# Learned estimates of DFT results for materials that may not exist (not simulated directly)

orthorhombic BaSi2O2C2 in Cmc2_1 by ML-HSE06 → electronic permittivity 4.24